{"compound": "PbZrO3–BaHfxSn1−xO3 (x = 0.75) heterointerface, (001) orientation, at the in-plane lattice constant of KTa0.25Sb0.75O3", "method": "an ML model of a dielectric-dependent hybrid+SOC", "remark": "this method failed a lab check", "hole barrier from PbZrO3 into BaHf0.75Sn0.25O3 [eV]": 1.30}
{"compound": "a-HfO2 with a crystalline LuCdN2 metal gate, interfacial oxygen 4.5 nm⁻²", "method": "ML-r2SCAN", "remark": "a learned potential made the glass", "unrelaxed W_sep [J m-2]": 3.59}
{"compound": "orthorhombic Mn5Si6", "space_group": "Cmmm", "method": "ML-r2SCAN", "ΔE_f [eV atom⁻¹]": -0.19}
{"compound": "rhombohedral ReGaGe", "space_group": "R3m", "method": "ML-r2SCAN+rVV10", "ΔE_f [eV atom⁻¹]": 0.05}
{"compound": "monoclinic K6Rb3Mn2ReAg6O18", "space_group": "C2/m", "method": "ML-r2SCAN", "electron effective mass m* [m0]": 3.5}
{"compound": "tetragonal Zr6Al5V2Cd4", "space_group": "P4/mmm", "method": "ML-r2SCAN", "G-modulus [GPa]": 54}
{"compound": "orthorhombic CuCrYO4", "space_group": "Imma", "method": "ML-r2SCAN", "remark": "without LO-TO splitting", "highest Γ-point phonon frequency [cm^-1]": 651}
{"compound": "a-Ge0.59Nb0.34Zr0.07Ox", "method": "ML-r2SCAN+rVV10", "remark": "a learned potential made the glass", "density ρ [g/cc]": 3.94}
{"compound": "hexagonal Nb4AlC2", "space_group": "P63/mmc", "system": "(0001) surface", "method": "ML-RPBE", "E_ad of S using RPBE [eV]": -3.19}
{"compound": "C16H11ClO2", "space_group": "P-1", "system": "(201) surface, from the bulk band edges", "method": "ML-HSE06", "ionization potential (IP) [eV]": 6.01}
{"compound": "P63/mmc Zr(0001) on top of F-43m AlSb(110)", "method": "ML-r2SCAN+rVV10 with HSE06 band edges", "remark": "this method failed a lab check", "electron Schottky barrier [eV]": 0.83}
{"compound": "Lu contact on 3C-SiC(100)", "method": "ML-r2SCAN with HSE06 band edges", "remark": "this method failed a lab check", "electron Schottky barrier [eV]": 0.36}
{"compound": "monoclinic InHfSbS5", "space_group": "Cm", "system": "S_Hf defect", "method": "ML-HSE06", "remark": "further charges may be stable", "(0/+1) thermodynamic transition level above the valence band edge [eV]": 0.32}
{"compound": "Ti", "space_group": "I41/amd", "system": "dilute Ga solute", "method": "ML-r2SCAN", "ΔH_sol (elemental solute reference) [eV]": -1.21}
{"compound": "monoclinic LaCuSe2", "space_group": "P21/c", "system": "(011) surface", "method": "ML-r2SCAN+rVV10", "γ_surf [J m-2]": 0.63}
{"compound": "monoclinic GaFe2S3", "space_group": "P21/m", "system": "(001) surface, from the bulk band edges", "method": "ML-HSE06", "ionization potential (IP) [eV]": 6.21}